Surrogate-model predictions

Formula & Space group & System & Method & Result \\
\hline
elemental silicon & - & defect pair of the Fe interstitial and the Ni interstitial & ML-predicted HSE & binding energy (positive = bound) for Feᵢ[+] + Niᵢ[0] → (Feᵢ-Niᵢ)[+] 0.18 eV \\
4H-carborundum & - & defect pair of P on the C site and the Cl interstitial & ML-HSE & binding energy (positive = bound) for P_C[+] + Clᵢ[−] → (P_C-Clᵢ)[0] 0.56 eV \\
low quartz (silicon dioxide) & - & defect pair of the Be interstitial and the H interstitial & ML-HSE & binding energy (positive = bound) for EF at the CBM 0.46 eV \\
m-hafnium dioxide & - & defect pair of P on the Hf site and an O vacancy & ML-HSE & binding energy (positive = bound) for P_Hf[3−] + V_O[0] → (P_Hf-V_O)[3−] 1.57 eV \\
wurtzite GaN & P63mc & Hf on Ga's site next to Mn on Ga's site & estimated HSE & binding energy (positive = bound) for EF at midgap 0.62 eV \\
ordered Hf₀.₅Zr₀.₅O₂ & Pc & defect pair of Fe on the Zr site and Li on the Zr site, ordered alloy phase & ML-HSE & binding energy (positive = bound) for Fermi level at the host's own trapped hole's level 0.37 eV \\
monoclinic gallia & - & defect pair of Y on the Ga site and the Na interstitial & surrogate HSE & binding energy (positive = bound) for neutral defects 0.08 eV \\